Approximate values: calculated results with some random noise added.

Note that the approximate r2SCAN+rVV10 with HSE06 band edges VBO (Gd₃GaO₆ − KHoS₂) for Cmc21 Gd3GaO6(110) on R-3m KHoS2(0001) (remark: 4f levels left out) is -2.95 eV.
Note on aluminum interstitial migration in 4H-CSi (triply positive): 2D migration barrier in the (0 0 1) plane with approximate DFT-HSE06 is 2.8 eV.
For titanium-vacancy-assisted migration of titanium-site palladium in hcp Ti, the solute-vacancy binding energy (positive = attractive) at the approximate DFT-r2SCAN level of theory is 0.08 eV.
Here the energy for Ge-site substitution in the Si₀.₅Ge₀.₅ interior with respect to the main interfacial site for As in place of Ge or Si at the interface of Si0.5Ge0.5 on Si(110) (1.19×10¹⁴ per cm²) (remark: the alloy is an ordered stand-in) is given by approximate DFT-HSE06 as 0.0 eV.
The value we adopt for the approximate DFT-r2SCAN migration barrier Em in the [0 0 1] direction of tantalum interstitial migration in β-N₄Si₃ (doubly positive, unpaired electrons: 3) is about 2.06 eV.
For the E_seg (relative to bulk InP) of Be incorporated on Ga or In sites at the In₀.₅Ga₀.₅As/InP(001) heterojunction interface (incorporated dose: 1.43x10^14 at/cm2), approximate DFT-HSE06 yields about -0.26 eV.
This section concerns vanadium in Ru at 800 K, whose minimum segregation energy in approximate DFT-r2SCAN is -0.29 eV.
When vanadium interstitial migration in α-quartz O₂Si (doubly positive, unpaired electrons: 3) is treated with approximate DFT-r2SCAN, the Em (3D, upper bound) is about 1.20 eV.
The approximate dielectric-dependent hybrid with spin–orbit coupling value of the CBO (K₀.₅Na₀.₅TaO₃ − SrGeO₃) for the junction between SrGeO₃ and K₀.₅Na₀.₅TaO₃, coherently strained to (001)-oriented SrTiO₃ (remark: this method failed a lab check: barrier for electrons) is about 1.48 eV.
The approximate r2SCAN+rVV10 prediction for the work of adhesion W_adh for rigid separation of the NiTe₂–monolayer ZrS₂ interface is about 0.19 J m-2.
Turning to Y0.5Bi0.5LuO3/SrZrO3 on Y0.5Bi0.5LuO3(001) (remark: this method failed a lab check: barrier for electrons), the approximate dielectric-dependent hybrid with spin–orbit coupling CBO (SrZrO₃ − Y₀.₅Bi₀.₅LuO₃) amounts to 0.3 eV.
We consider a Ru₂Si/Si(111) stack, with Be segregated at the interface (remark: this method failed its lab check), for which the approximate r2SCAN with HSE06 band edges Schottky barrier height for electrons is about 0.52 eV.
Q: What is the approximate DFT-HSE06 binding energy Eb for Fermi energy at mid-gap (> 0 is attractive) for a vacancy–fluorine defect pair (V_{O}–F_{O}) in monoclinic HfO₂? A: -0.90 eV.
